Surrogate-model predictions

ML-HSE06 hybrid DFT gives a N_B-Sr_B pair in hexagonal boron nitride a binding energy (positive if they attract) (N_B(+1) + Sr_B(0) → N_B–Sr_B(+1)) of 2.46 eV. ML-r2SCAN meta-GGA gives Ru migration by the interstitial mechanism in SiC (F-43m) (3C, charge +1) a migration barrier of 2.1 eV. ML-estimated HSE06 hybrid DFT predicts that Cu on Ce's site next to Mo on Ce's site in ceria (CeO2) (Fm-3m) (remark: shallow levels aren't counted) has a transition level above valence band (0/-1) of 1.72 eV. ML-predicted HSE06 hybrid DFT gives Sn on Sc's site next to interstitial C in cubic Sc2O3 (Ia-3) a binding energy (positive if they attract) (Sn_Sc(+1) + C_i(-2) → Sn_Sc–C_i(-1)) of 1.19 eV. ML-estimated HSE06 hybrid DFT predicts that Br on O's site next to Cl on O's site in α-Al2O3 (R-3c) (remark: shallow levels aren't counted) has a transition level below conduction band (0/-2) of 0.05 eV. ML-predicted HSE06 hybrid DFT gives a Te_O-Cuᵢ pair in anatase titanium dioxide (I4₁/amd, no. 141) (remark: shallow levels aren't counted) a transition level above valence band (+8/+7) of 1.14 eV. ML-r2SCAN meta-GGA gives Moᵢ migration in ordered zinc blende In₀.₅Ga₀.₅As (charge state +4) a migration barrier of 1.37 eV. ML-HSE06 hybrid DFT predicts that a Ca_Ga-Na_Ga pair in zinc blende gallium arsenide (F-43m, no. 216) has a binding energy (positive if they attract) (between neutral defects) of 0.39 eV. surrogate HSE06 hybrid DFT predicts that Te on P's site next to interstitial Fe in zinc-blende InP (F-43m) has a binding energy (positive if they attract) (between neutral defects) of 0.06 eV. ML-estimated HSE06 hybrid DFT gives a Br_Ge-Oᵢ pair in diamond-cubic germanium (Fd-3m, no. 227) (remark: shallow levels aren't counted) a transition level above valence band (+3/+2) of 0.12 eV. ML-estimated HSE06 hybrid DFT predicts that a Sb_Al-Hᵢ pair in w-aluminum nitride has a binding energy (positive if they attract) (Fermi level at the conduction band's bottom) of 0.25 eV. surrogate r2SCAN meta-GGA gives interstitial vanadium diffusion in hexagonal lanthanum oxide (charge state +3) a migration barrier of 1.55 eV.